Surrogate-model predictions (not first-principles results)

gittinsite (CaZrSi2O7), Bi-for-O substitution; ML-r2SCAN with HSE06 band edges (remark: further charges may be stable); (0/+1) charge transition level above the VBM 3.64 eV
MgCd4S5 [I-4], Nd-for-Cd substitution; ML-DD-RSH-CAM (remark: further charges may be stable; 4f levels left out); (0/+1) charge transition level above the VBM 3.16 eV
Cu8Ga7BO16 [P1], Ga on Cu's site; ML-HSE06 (remark: further charges may be stable); (0/+1) charge transition level above the VBM 1.25 eV
cadmium selenide [P6_3mc], P-for-Se substitution; ML-HSE06 (remark: further charges may be stable); (0/+1) charge transition level above the VBM 0.17 eV
silicon disulfide [P2_1/c], F-for-S substitution; ML-r2SCAN+rVV10 with HSE06 band edges (remark: further charges may be stable); (0/+1) charge transition level above the VBM 1.97 eV
Ca3Ga2O6 [P21/c], F on O's site; ML-r2SCAN with HSE06 band edges (remark: further charges may be stable); (0/+1) charge transition level above the VBM 4.08 eV
TiTeO3 [P2_1/m], Ti vacancy; ML-r2SCAN+rVV10 with HSE06 band edges (remark: further charges may be stable); (0/+1) charge transition level above the VBM 0.33 eV
magnesium selenate [Pnma], interstitial H; ML-r2SCAN with HSE06 band edges (remark: further charges may be stable); (0/+1) charge transition level above the VBM 3.52 eV
LaBi3S6 [P2_1/m], Au-for-S substitution; ML-HSE06 (remark: further charges may be stable); (0/+1) charge transition level above the VBM 0.87 eV
arsenic(V) sulfide [C2/c], interstitial H; ML-r2SCAN with HSE06 band edges (remark: further charges may be stable); (0/+1) charge transition level above the VBM 1.09 eV
V2O5 [Pnma], Cl on O's site; ML-HSE06 (remark: further charges may be stable); (0/+1) charge transition level above the VBM 2.50 eV
Sr2GaSbO6 [P2_1/c], Mg-for-Sb substitution; ML-r2SCAN with HSE06 band edges (remark: further charges may be stable); (0/+1) charge transition level above the VBM 0.65 eV
ZrMo2O8 [C2/m], As on O's site; ML-HSE06 (remark: further charges may be stable); (0/+1) charge transition level above the VBM 3.11 eV
Sr3PuRe2N8 [P-3m1], O-for-N substitution; ML-HSE06 (remark: further charges may be stable); (0/+1) charge transition level above the VBM 1.75 eV
CaMg2As2 [P-3m1], interstitial Mg; ML-DD-RSH-CAM (remark: further charges may be stable); (0/+1) charge transition level above the VBM 1.95 eV
MgHgCd2Se4 [I-42m], Y-for-Hg substitution; ML-DD-RSH-CAM (remark: further charges may be stable); (0/+1) charge transition level above the VBM 2.12 eV
Be5Se4S [R3m], S-on-Be antisite; ML-HSE06 (remark: further charges may be stable); (0/+1) charge transition level above the VBM 0.59 eV
MgCdTe2 [P-4m2], Zr-for-Mg substitution; ML-HSE06 (remark: further charges may be stable); (0/+1) charge transition level above the VBM 1.66 eV
TiSn7O16 [I4_1], O self-interstitial; ML-r2SCAN with HSE06 band edges (remark: further charges may be stable); (0/+1) charge transition level above the VBM 1.06 eV
NbS3 [P-1], F on S's site; ML-HSE06 (remark: further charges may be stable); (0/+1) charge transition level above the VBM 0.33 eV
Ta3BeGaSnN8 [Cm], Sn-on-N antisite; ML-r2SCAN with HSE06 band edges (remark: further charges may be stable); (0/+1) charge transition level above the VBM 1.97 eV
Zn2AlO2N [Cmc2_1], Ca-for-Zn substitution; ML-r2SCAN with HSE06 band edges (remark: further charges may be stable); (0/+1) charge transition level above the VBM 0.56 eV
K7NbAs4 [Pmn2_1], Nb-on-As antisite; ML-r2SCAN+rVV10 with HSE06 band edges (remark: further charges may be stable); (0/+1) charge transition level above the VBM 0.65 eV
alumina trihydrate [P2_1/c], Al self-interstitial; ML-HSE06 (remark: further charges may be stable); (0/+1) charge transition level above the VBM 6.04 eV